{"formula": "SrGe2O5", "sg": "No. 2", "xc": "ML-r2SCAN meta-GGA", "predicted direct gap Eg^dir [eV]": 3.3}
{"formula": "C20H14MnF10", "sg": "P-1", "xc": "ML-r2SCAN+rVV10", "predicted direct gap Eg^dir [eV]": 2.6}
{"formula": "AcCa2PN4", "sg": "I-42m", "xc": "ML-r2SCAN meta-GGA", "predicted direct gap Eg^dir [eV]": 2.5}
{"formula": "CdIn2Se3", "sg": "No. 51", "xc": "ML-r2SCAN+rVV10", "predicted direct gap Eg^dir [eV]": 0.9}
{"formula": "ScRh3O6", "sg": "No. 12", "xc": "ML-HSE06 hybrid DFT", "predicted direct gap Eg^dir [eV]": 3.1}
{"formula": "NiZrMo3O12", "sg": "No. 148", "xc": "ML-HSE06 hybrid DFT", "predicted direct gap Eg^dir [eV]": 4.5}
{"formula": "RbNa2LiSc4O8", "sg": "No. 160", "xc": "ML-HSE06 hybrid DFT", "predicted direct gap Eg^dir [eV]": 5.6}
{"formula": "BaZnTi2N4", "sg": "No. 40", "xc": "ML-HSE06 hybrid DFT", "predicted direct gap Eg^dir [eV]": 2.8}